Values estimated by a neural network for known or invented materials (not simulated directly).

| crystal | space group | functional | result |
|---|---|---|---|
| MnNaTl2F6 | C2/m, monoclinic | ML-r²SCAN+U | valence-band separation Ev1 − Ev2 within the VBM spin channel 0.706 eV |
| GaScSr3AsN3 | P21, monoclinic | ML-r²SCAN+rVV10 | zero-point energy (ZPE) 46.3 meV atom⁻¹ |
| IrMgSr2O6 | Fm-3m, cubic | ML-r²SCAN | separation between the lowest conduction band and the next one of the same spin 0.61 eV |
| TiReO2 | P63/mmc | ML-r²SCAN | absolute value of the spin polarization at EF 5.3 % |
| WIn2O6 | P-31m, trigonal | ML-r²SCAN+U | zero-point energy (ZPE) 67.0 meV atom⁻¹ |
| EuCe3O4F4 | P4mm, tetragonal | ML-r²SCAN+rVV10 | minimum unscreened plasma frequency 0.13 eV |
| Ta4Cr2Ge3Au2O20 | P-1, triclinic | ML-r²SCAN | elastic modulus (E) 160 GPa |
| AuZnFrS2 | Cmme, orthorhombic | ML-r²SCAN+rVV10 | crystal density 6.87 g/cm^3 |
| V3Si2 | P4/mbm, tetragonal | ML-r²SCAN | reflectance (λ = 550 nm) 51.6 % |
| InZn4Cu5 | P4/mmm, tetragonal | ML-r²SCAN | bulk modulus (K) 125 GPa |
| Ag6Y5Sr | I4/mmm, tetragonal | ML-r²SCAN | lowest plasmon energy 10.9 eV |
| Au3Ba2Si | Cm, monoclinic | ML-r²SCAN | stiffness coefficient c13 37 GPa |
| Ge2OF2 | C2/m, monoclinic | ML-r²SCAN+rVV10 | max. phonon frequency 740 cm⁻¹ |
| CsSbCaBr6 | P312, trigonal | ML-r²SCAN+rVV10 shifted to the HSE06 gap | refractive index for 589 nm light polarised normal to the c axis 2.02 |
| AgNa2AsO4 | Pmn21, orthorhombic | ML-HSE | predicted minimum direct band gap 3.39 eV |
| CuSr2Ge | P21/m, monoclinic | ML-r²SCAN | reflectance (λ = 650 nm) 46.6 % |
| Ge3CrN4 | Pmn21, orthorhombic | ML-r²SCAN | hole polaron coupling constant (Froehlich alpha) 1.11 |
| Mg2Ba2GeSi | P4mm, tetragonal | ML-r²SCAN | widest gap in the phonon density of states 11 cm⁻¹ |
| Cd2PdLa8 | C2/m, monoclinic | ML-r²SCAN | ρ × λ (best axis) 22.3 ×10⁻¹⁶ Ω m² |
| Al0.75Ga0.25As0.4375P0.5625–Al0.3125Ga0.6875As0.8125Sb0.1875 heterointerface on a (001) AlAs0.8125Sb0.1875 substrate | - | ML-HSE06 with spin–orbit coupling | predicted band gap Eg of the first layer 1.67 eV |
| Ga2AlLa3P6 | P212121, orthorhombic | ML-HSE | predicted minimum direct band gap 0.85 eV |
| InKCl3 | P-3, trigonal | ML-r²SCAN with spin–orbit coupling | r2SCAN-calculated gap including spin-orbit effects 3.29 eV |
| C13Cl9FCs2O4 | P21, monoclinic | ML-r²SCAN+rVV10 shifted to the HSE06 gap | ideal solar cell efficiency for a 0.5 μm thick absorber with direct absorption only 0.1 % |
| YSb3 | C2/m, monoclinic | ML-r²SCAN+rVV10 | reflectance (λ = 650 nm) 56.4 % |